A fitted model's guesses for known or invented materials (not first-principles results).

Ba6Hf4Ta2Cu3Pd3 (space group P4/mmm) by ML-r2SCAN → unscreened plasma frequency 2.5 eV
hexagonal Sr$_{2}$Pd$_{6}$Ge$_{3}$ (strontium palladium germanide) (space group P-62m, No. 189) by ML-r2SCAN → unscreened plasma frequency 3.3 eV
monoclinic Ta$_{6}$PdMn$_{2}$Se$_{3}$ (tantalum palladium manganese selenide) (space group C2/m, No. 12) by ML-r2SCAN → unscreened plasma frequency 2.1 eV
TlCu2Te3 (space group Cc) by ML-r²SCAN+rVV10 → unscreened plasma frequency 2.9 eV
tetragonal LaRhP (lanthanum rhodium phosphide) (space group I4$_{1}$md, No. 109) by ML-r2SCAN → unscreened plasma frequency 3.0 eV
Nb3NiZn2 (space group P4mm) by ML-r2SCAN → unscreened plasma frequency 4.2 eV
tetragonal intermetallic Ga$_{5}$Zn$_{4}$Au (space group P4/mmm, No. 123) by ML-r2SCAN → unscreened plasma frequency 9.0 eV
tetragonal Pt$_{7}$GeAs$_{2}$P$_{2}$ (space group I4/mmm, No. 139) by ML-r2SCAN → unscreened plasma frequency 4.5 eV